Estimated by a model fitted to DFT

ML-estimated HSE06 predicts that As on F's site next to a vacancy of F in CaF2 (Fm-3m) has an E_bind (positive means attraction) for As_F^• + V_F^• → (As_F–V_F)^•• of 0.65 eV.
surrogate HSE06 gives the complex formed by Zn-site Y and O-site F in InGaZnO4 (P2/m) (alloy in an ordered configuration) an E_bind (positive means attraction) for EF at midgap of -0.27 eV.
ML-HSE06 predicts that the complex formed by H in an interstitial position and Cu in an interstitial position in monoclinic HfO2 has an E_bind (positive means attraction) for Cu_i^• + H_i′ → (Cu_i–H_i)^× of 0.84 eV.
estimated HSE06 predicts that the complex formed by Ni in an interstitial position and Si on the C site in 4H-SiC has an E_bind (positive means attraction) for Si_C^× + Ni_i^• → (Si_C–Ni_i)^• of 0.75 eV.
ML-estimated HSE06 predicts that the complex formed by the N self-interstitial and Ga-site Cd in GaN has an E_bind (positive means attraction) for Cd_Ga′ + N_i^• → (Cd_Ga–N_i)^× of 0.84 eV.
ML-estimated HSE06 gives the complex formed by F in an interstitial position and Ga-site Ti in β-Ga2O3 (C2/m) an E_bind (positive means attraction) for neutral pair from neutral constituents of 2.99 eV.
ML-predicted HSE06 gives the complex formed by Zr-site Ti and Zr-site Sb in monoclinic ZrO2 an E_bind (positive means attraction) for Fermi level at the host's own trapped hole's level of -0.04 eV.
surrogate HSE06 predicts that the complex formed by Si-site Mg and Si-site Be in low quartz (SiO2) has an E_bind (positive means attraction) for neutral pair from neutral constituents of 3 eV.
ML-predicted HSE06 gives the complex formed by Co in an interstitial position and Mg-site Mn in MgO an E_bind (positive means attraction) for Mn_Mg^•• + Co_i^•• → (Mn_Mg–Co_i)^•••• of -1.39 eV.
estimated HSE06 gives the complex formed by F in an interstitial position and In-site Ti in InP an E_bind (positive means attraction) for Ti_In^• + F_i′ → (Ti_In–F_i)^× of 0.6 eV.
ML-estimated HSE06 gives the complex formed by Zr-site Be and Zr-site B in ordered Hf0.5Zr0.5O2 (Pc) (alloy in an ordered configuration) an E_bind (positive means attraction) for EF at the CBM of -0.18 eV.
ML-HSE06 predicts that P on C's site next to Sc on C's site in C (Fd-3m) has an E_bind (positive means attraction) for EF at the CBM of -0.54 eV.
ML-HSE06 predicts that the complex formed by K in an interstitial position and O-site C in α-Al2O3 (R-3c) has an E_bind (positive means attraction) for C_O^•••• + K_i^• → (C_O–K_i)^••••• of -0.88 eV.
ML-estimated HSE06 gives Be on Hf's site next to a vacancy of Si in HfSiO4 (I41/amd) an E_bind (positive means attraction) for Be_Hf′′ + V_Si′ → (Be_Hf–V_Si)′′′ of 0.18 eV.
ML-HSE06 predicts that the complex formed by Cu in an interstitial position and Si-site Ru in zinc-blende Si0.5Ge0.5 (alloy in an ordered configuration) has an E_bind (positive means attraction) for EF at the VBM of -0.09 eV.
ML-HSE06 predicts that the complex formed by N in an interstitial position and a Pt substitutional in Si has an E_bind (positive means attraction) for Pt_Si^× + N_i^• → (Pt_Si–N_i)^• of 1.31 eV.
ML-HSE06 gives the complex formed by Zn-site Sr and S-site Cl in zinc-blende ZnS (F-43m) an E_bind (positive means attraction) for neutral pair from neutral constituents of 0.24 eV.
ML-HSE06 predicts that the complex formed by Li in an interstitial position and Ga-site Si in GaAs has an E_bind (positive means attraction) for Si_Ga^• + Li_i^• + 2 e⁻ → (Si_Ga–Li_i)^× of -0.13 eV.
surrogate HSE06 gives the complex formed by Ti-site Mg and O-site F in rutile TiO2 an E_bind (positive means attraction) for neutral pair from neutral constituents of 2.84 eV.
surrogate HSE06 predicts that C on O's site next to a vacancy of Ce in ceria (CeO2) (Fm-3m) has an E_bind (positive means attraction) for C_O^•••• + V_Ce′′′′ → (C_O–V_Ce)^× of 4.76 eV.
ML-HSE06 predicts that the complex formed by N in an interstitial position and In-site Mn in CuAu-type In0.5Ga0.5As (alloy in an ordered configuration) has an E_bind (positive means attraction) for EF at the CBM of 0.61 eV.
ML-predicted HSE06 gives the complex formed by Zn-site Li and Zn-site Ca in ZnO an E_bind (positive means attraction) for EF at the VBM of 0.18 eV.
surrogate HSE06 predicts that the complex formed by Cl in an interstitial position and Al-site Fe in AlN has an E_bind (positive means attraction) for Fe_Al′ + Cl_i′ → (Fe_Al–Cl_i)′′ of 0.29 eV.
surrogate HSE06 predicts that the complex formed by the N self-interstitial and B-site Sc in h-BN has an E_bind (positive means attraction) for Sc_B^× + N_i^× → (Sc_B–N_i)^× of 1.22 eV.
ML-HSE06 gives N on Se's site next to Si on Se's site in 2H-WSe2 (P63/mmc) an E_bind (positive means attraction) for N_Se^× + Si_Se^× + h⁺ → (N_Se–Si_Se)^• of 0.61 eV.
surrogate HSE06 predicts that the complex formed by Ni in an interstitial position and Cu in an interstitial position in bixbyite Y2O3 has an E_bind (positive means attraction) for neutral pair from neutral constituents of 0.44 eV.
estimated HSE06 predicts that the complex formed by Cu in an interstitial position and the S vacancy in molybdenite (MoS2) (P6_3/mmc) has an E_bind (positive means attraction) for V_S′ + Cu_i^• → (V_S–Cu_i)^× of 1.44 eV.
surrogate HSE06 predicts that the complex formed by C in an interstitial position and La-site Hf in hexagonal La2O3 (P-3m1) has an E_bind (positive means attraction) for Hf_La^• + C_i′′ → (Hf_La–C_i)′ of 1.14 eV.
estimated HSE06 predicts that the complex formed by Sn-site Y and O-site I in cassiterite (SnO2) has an E_bind (positive means attraction) for EF at midgap of 0.81 eV.
ML-estimated HSE06 gives Cl on N's site next to interstitial H in Si2N2O (Cmc21) an E_bind (positive means attraction) for EF at the VBM of -1.06 eV.
ML-predicted HSE06 gives the complex formed by a Ga substitutional and a Ba substitutional in Ge an E_bind (positive means attraction) for Ba_Ge^•• + Ga_Ge′ → (Ba_Ge–Ga_Ge)^• of 1.1 eV.
ML-HSE06 predicts that the complex formed by Ni in an interstitial position and Al-site Zr in rhombohedral LaAlO3 (R-3c) has an E_bind (positive means attraction) for Zr_Al^• + Ni_i^× + 2 e⁻ → (Zr_Al–Ni_i)′ of 0.29 eV.